Predictions of a model fitted to DFT for known or invented materials

[ML-r2SCAN meta-GGA] (101)-oriented Sc2Co5B4 surface (Pbam, orthorhombic): work function = 3.82 eV